ML estimates for real and hypothetical materials (not first-principles results):

| Compound | Symmetry | Method | Estimated VBM–CBM gap [eV] |
|---|---|---|---|
| Ta6Ti3Co3Mo2P2O35 | P21/m | ML-r2SCAN+U | 1.42 |